These calculated values have been blurred a little, so none is exact

Q: What does approximate hybrid DFT (HSE06) give for As on Si's site next to Cl on C's site in 4H-SiC (P63mc) (remark: As_Si–Cl_C(+4) may not be converged)?
A: The transition level ε(3+/4+) measured from the VBM is 0.22 eV.

Task: estimate the approximate hybrid DFT (HSE06) result for the Si-As pair (Si_Ga–As_Ga) in zinc-blende gallium arsenide (F-43m).
Answer: transition level ε(+/2+) measured from the VBM 0.99 eV

Task: estimate the approximate hybrid DFT (HSE06) result for the Se-Sb pair (Se_Si–Sb_Si) in diamond cubic silicon (Fd-3m).
Answer: transition level ε(+/2+) measured from the VBM -0.1 eV

Q: What does approximate hybrid DFT (HSE06) give for Cu at an interstitial site in monoclinic hafnium oxide?
A: The transition level ε(+/2+) measured from the VBM is 2.29 eV.

Q: What does approximate hybrid DFT (HSE06) give for the Zr-La pair (Zr_Al–La_Al) in sapphire (alumina)?
A: The transition level ε(0/+) measured from the VBM is 6.07 eV.

Q: What does approximate hybrid DFT (HSE06) give for N on O's site next to a vacancy of O in hexagonal La2O3 (P-3m1) (remark: a level of N_O–v_O may be missing)?
A: The transition level ε(3-/2-) measured from the VBM is 5.1 eV.

Task: estimate the approximate hybrid DFT (HSE06) result for the Hf-Al pair (Hf_Zr–Al_Zr) in monoclinic zirconia (P21/c).
Answer: transition level ε(-/0) measured from the VBM 0.94 eV

Task: estimate the approximate hybrid DFT (HSE06) result for the Zn-C pair (Zn_Ga–C_Ga) in alpha-gallium nitride.
Answer: transition level ε(0/+) measured from the VBM 0.72 eV

Task: estimate the approximate hybrid DFT (HSE06) result for the vacancy-P pair (V_Si–P_Si) in alpha-quartz silica (P3221) (remark: P_Si–v_Si(-1) has rearranged away from the named sites; the host may rearrange around P_Si–v_Si(-1); P_Si–v_Si(-3) may not be converged).
Answer: transition level ε(3-/-) measured from the VBM 5.1 eV

Task: estimate the approximate hybrid DFT (HSE06) result for La at the Ca position in cubic calcium fluoride.
Answer: transition level ε(0/+) measured from the VBM 8.54 eV

Task: estimate the approximate hybrid DFT (HSE06) result for the O-B pair (O_C–B_C) in carbon (Fd-3m).
Answer: transition level ε(2-/-) measured from the VBM 4.65 eV

Task: estimate the approximate hybrid DFT (HSE06) result for Si on Hf's site in HfSiO4 (I41/amd).
Answer: transition level ε(2-/-) measured from the VBM 5.54 eV

Task: estimate the approximate hybrid DFT (HSE06) result for the Li-Li pair (Li_Zn–Li_Zn) in zincite (zinc oxide).
Answer: transition level ε(2-/-) measured from the VBM 0.91 eV

Task: estimate the approximate hybrid DFT (HSE06) result for C on S's site next to a vacancy of Mo in 2H-MoS2 (P63/mmc) (remark: C_S–v_Mo(-2) can rearrange into a lower defect; C_S–v_Mo can rearrange into a lower defect).
Answer: transition level ε(2-/-) measured from the VBM 1.49 eV

Task: estimate the approximate hybrid DFT (HSE06) result for the Y-Hf pair (Y_Ge–Hf_Ge) in α-quartz germanium dioxide (P3121) (remark: Hf_Ge–Y_Ge(0) is lower with its parts further apart; Hf_Ge–Y_Ge(-1) is lower with its parts further apart).
Answer: transition level ε(-/0) measured from the VBM 2.37 eV

Task: estimate the approximate hybrid DFT (HSE06) result for Hf on Si's site next to P on Si's site in beta-Si3N4 (P63/m) (remark: some electrons of Hf_Si–P_Si(-5) may be the host's own; Hf_Si–P_Si(-5) may not be converged).
Answer: transition level ε(5-/3-) measured from the VBM 5.33 eV

Q: What does approximate hybrid DFT (HSE06) give for F at an interstitial site in c-indium oxide (remark: F_i can rearrange into a lower defect)?
A: The transition level ε(-/0) measured from the VBM is 0.87 eV.

Q: What does approximate hybrid DFT (HSE06) give for the Hf-F pair (Hf_Y–F_O) in cubic yttrium oxide (Ia-3)?
A: The transition level ε(0/2+) measured from the VBM is 5.05 eV.

Task: estimate the approximate hybrid DFT (HSE06) result for the Sc-Mg pair (Sc_Hf–Mg_Hf) in ordered Hf0.5Zr0.5O2 (Pc) (modeled as an ordered alloy).
Answer: transition level ε(3-/-) measured from the VBM 1.27 eV

Q: What does approximate hybrid DFT (HSE06) give for the N-N pair (N_O–N_O) in zircon (ZrSiO4)?
A: The transition level ε(0/+) measured from the VBM is 2.76 eV.

Q: What does approximate hybrid DFT (HSE06) give for a vacancy of Cd next to a vacancy of Te in zinc-blende CdTe (F-43m)?
A: The transition level ε(0/2+) measured from the VBM is 0.11 eV.

Task: estimate the approximate hybrid DFT (HSE06) result for As on Si's site next to a vacancy of Si in zinc-blende SiGe (F-43m) (an ordered alloy) (remark: As_Si–v_Si(-1) can rearrange into a lower defect; As_Si–v_Si(-2) can rearrange into a lower defect).
Answer: transition level ε(2-/-) measured from the VBM 0.88 eV